Neural-network predictions for materials that may not exist.

With ML-r²SCAN, we obtain for Mg9Ga11Ni36Pt (P-3) a V/N of 12.2 A^3/atom.
Calculations on H8Sr3Th (Pm-3m) with ML-r²SCAN yield a V/N of 14.5 A^3/atom.
With ML-r2SCAN+U+rVV10, we obtain for AgCl8K3Mg2 (P-3m1) a V/N of 27.9 A^3/atom.
Calculations on FGeO4V (Pnma) with ML-r²SCAN yield a V/N of 11.8 A^3/atom.
Calculations on F7GaInTi (P-1) with ML-r²SCAN yield a V/N of 15.3 A^3/atom.
With ML-r2SCAN+rVV10, we obtain for C8H5PO6 (C2/c) a V/N of 10.3 A^3/atom.
With ML-r²SCAN, we obtain for ZrTi2C3 (I4/mmm) a V/N of 11.2 A^3/atom.
With ML-r²SCAN, we obtain for Ag2Eu4La3 (C2/m) a V/N of 34.9 A^3/atom.
With ML-r²SCAN, we obtain for H6PtRb2 (Fm-3m) a V/N of 16.7 A^3/atom.
Calculations on Ag2AlAu2CrPt3 (P-1) with ML-r²SCAN yield a V/N of 16.1 A^3/atom.
Calculations on Al3O12V2Y3 (Ia-3d) with ML-r²SCAN yield a V/N of 11.1 A^3/atom.
Calculations on NbOsSb (Pnma) with ML-r²SCAN yield a V/N of 18.4 A^3/atom.